Machine-learning estimates, not calculations

ML-r2SCAN+rVV10 gives a PbBi2S4(001)/As2S3(010) junction a work of separation of 0.34 J/m².

ML-r2SCAN+rVV10 predicts that a Pb(111)/Ti2AlC(0001) junction has a work of separation of 2.68 J/m².

ML-r2SCAN+rVV10 predicts that a Li(100)/Nb5Se4(100) junction has a work of separation of 1.11 J/m².

ML-r2SCAN+rVV10 gives a KI(110)/Bi2MgO6(110) junction a work of separation of 0.76 J/m².

ML-r2SCAN+rVV10 gives a LuRh2(110)/NiAs(10-10) junction a work of separation of 3.09 J/m².

ML-r2SCAN+rVV10 predicts that a Hf(0001)/MgSiAs2(110) junction (remark: this method failed a lab check: work of separation) has a work of separation of 2.64 J/m².

ML-r2SCAN+rVV10 gives a ZrIr3(111)/LaOF(001) junction (remark: this method failed a lab check: work of separation) a work of separation of 1.25 J/m².

ML-r2SCAN+rVV10 predicts that an Os(0001)/CsS(011) junction (remark: this method failed a lab check: work of separation) has a work of separation of 0.54 J/m².

ML-r2SCAN+rVV10 predicts that Fm-3m NbN(100) on Pnma BaH2(011) (remark: this method failed a lab check: work of separation) has a work of separation of 1.3 J/m².

ML-r2SCAN+rVV10 gives a Ru2Si(001)/Cu2HgSiSe4(010) junction (remark: this method failed a lab check: work of separation) a work of separation of 1.54 J/m².

ML-r2SCAN+rVV10 predicts that Mg(0001) on PdSi(111) (MnP structure) (remark: this method has passed no lab check, and failed one on pairs that react) has a work of separation of 2.12 J/m².

ML-r2SCAN+rVV10 gives a MnF2(110)/K2PdCl4(100) junction a work of separation of 0.21 J/m².

ML-r2SCAN+rVV10 gives a LiNbO2(0001)/TeO3(01-12) junction a work of separation of 2.52 J/m².

ML-r2SCAN+rVV10 gives Cmcm Pd3S(001) on R-3 ZnSnF6(01-12) (remark: this method failed a lab check: work of separation) a work of separation of 0.54 J/m².

ML-r2SCAN+rVV10 gives Hf(0001) on HfN(001) (rock salt structure) (remark: this method has passed no lab check, and failed one on pairs that react) a work of separation of 2.97 J/m².

ML-r2SCAN+rVV10 gives an YIr2(110)/CaF2(110) junction (remark: this method failed a lab check: work of separation) a work of separation of 1.16 J/m².

ML-r2SCAN+rVV10 gives a ScAs(100)/FeGa3(001) junction (remark: this method failed a lab check: work of separation) a work of separation of 1.1 J/m².

ML-r2SCAN+rVV10 predicts that a CrB4(001)/LaGaO3(110) junction (remark: this method failed a lab check: work of separation) has a work of separation of 1.87 J/m².

ML-r2SCAN+rVV10 predicts that P4/mcc NbTe4(100) on P4/mmm Ba2Nb5O9(001) has a work of separation of 1.12 J/m².

ML-r2SCAN+rVV10 gives an Y4C5(010)/Hf3Al3C5(0001) junction a work of separation of 2.55 J/m².

ML-r2SCAN+rVV10 predicts that an AgYTe2(001)/SnTe(100) junction has a work of separation of 0.39 J/m².

ML-r2SCAN+rVV10 predicts that a Fe3Al2Si4(010)/NbPd3(101) junction has a work of separation of 4.44 J/m².

ML-r2SCAN+rVV10 predicts that a Mo(110)/tetragonal BaTiO3(110) junction (remark: this method failed a lab check: work of separation) has a work of separation of 1.86 J/m².

ML-r2SCAN+rVV10 gives a HfW2(111)/HfB12(111) junction a work of separation of 8.33 J/m².